Estimates, from a fitted model

The ML-estimated ionisation energy of MgSnAs2 is of order 5.56 electron-volts.